Machine-learning estimates, not calculations

With surrogate HSE06, we obtain for a complex of an Al substitutional on Hf and the O self-interstitial in monoclinic HfO2 (P2_1/c) an E_bind for Al_Hf^-1 + O_i^0 → (Al_Hf-O_i)^-1 (positive if bound) of 0.63 eV.